Estimates, from a fitted model

Table. ML-estimated E_g [electronvolts].
Ni0.94Pd0.06Se is 0.10
Ba3Gd(PO4)3 is 6.62
AgCdInS3 is 2.03
Sr2Tl4Ge5Se14 is 1.83
CsSnCl0.72Br2.28 is 2.05
K0.02Ni0.98Se is 0.13
Be2SnGeSb4 is 0.53
ClLaNdOSb is 0.98
Rb2Sn4Br5Cl5 is 3.50
Cs1.25K0.75TiAg2S4 is 2.35
KGaS2O8 is 6.62
EuAgO2 is 2.85
MnO0.95S0.05 is 3.67
tetragonal Ce4AsPS9 [P4_12_12] is 2.19
Li6Mn3B2C6N10 is 3.82
PdSb0.5As1.5S4 is 1.44